These calculated values have been blurred a little, so none is exact

approximate HSE06 run on wurtzite GaN, Ge on Ga's site next to interstitial N finished: pair binding energy (Ge_Ga(+1) + N_i(+1) → Ge_Ga–N_i(+2)) = -0.3 eV